Estimates, from a fitted model

# ML-estimated electron work function [eV]; ML-estimated melting point [K]; ML-estimated volume per atom [Å^3]
AsF2: 5.5, 398, 16.52
LuGeTe: 4.5, 1653, 24.5
Mn₂B₇: 5.1, 2100, 7.40
Li2Zn4As4O15: 5.5, 1208, 12.57
In₁.₅B₀.₅Te₁.₈₅S₁.₁₅: 4.8, 913, 28.9
CuEu: 2.9, 901, 26.7
EuFe1.6Mn0.4 (P6/mmm): 2.9, 1148, 18.92
Dy3Mg2B14: 3.6, 2511, 10.57